Machine-learning estimates, not calculations

1. monoclinic HfO2, As_O-Ta_Hf complex: estimated HSE06 (remark: shallow levels aren't counted) transition level above valence band (0/-1) 4.8 eV